All values below are estimates from a machine-learned model of what the named method would give, not calculations or measurements. Some random noise has been added.

Result for the F-on-O substitution with an extra F atom between lattice sites as its nearest neighbour in Ga2O3 (C2/m), estimated HSE06 level, neutral-state binding energy: about 2.7 eV.
Estimated HSE06 puts the attachment energy (one extra neutral interstitial joining a neutral cluster, positive if bound) for a vacant site bordered by one As in substitutional positions in Si after capturing a single Ti interstitial at 3.21 eV.
Evaluating the relaxed separation work (lower of the values for leaving the impurity on the film or on the substrate) for a layer of Ni(001) on a substrate of YF3(111) (β-YF3 structure) with Cr at a dose of 5.0e14 cm^-2 sandwiched between them (remark: this method failed a lab check: a work of adhesion's change between two substrates) with estimated r2SCAN+rVV10 gives 1.24 J/m2.
At the estimated r2SCAN+rVV10 level, the relaxed interfacial work of separation for Fe(110)/ZnF2(110) (rutile structure) with O at 0.50 monolayer coverage between film and substrate (remark: this method failed a lab check: a work of adhesion's change between two substrates) is 1.07 J/m².
Checked the estimated HSE06 pairing energy (isolated neutral defects minus neutral pair, positive if bound) for the nearest-neighbour pair of Ta at a site normally held by Mo and the Re_Mo substitutional defect in MoS2 (P63/mmc) and got about 0.42 eV.
We report the estimated r2SCAN relaxed interfacial work of separation for In(101) on HfO2(100) (polar orthorhombic hafnia structure) with Ti at a dose of 1.1e15 cm^-2 where the two meet (remark: not checked against measurements) as 1.9 J/m2.
If you need the defect-defect binding energy for the nearest-neighbour pair of the Pd interstitial and the B interstitial in SnO (P4/nmm) (remark: all defects neutral), estimated HSE06 gives 1.04 eV.
Modelling an extra Ag atom between lattice sites adjacent to one Ni atom in an interstitial position in SiGe (F-43m) with estimated HSE06, one finds that the defect-pair binding energy (all species neutral, positive for attraction) is 0.97 eV.
Our estimated HSE06 estimate of the binding energy (separated minus paired, all defects neutral) for a defect pair in CaF2 (Fm-3m) with P occupying one F site next to the F monovacancy is about 2.92 eV.
The table lists the estimated r2SCAN energy of segregation (dopant at the optimal interface site minus dopant in the semiconductor) for a substitutional P atom placed at the Sn-on-Si(110) interface (remark: an idealized interface) as -0.42 eV.
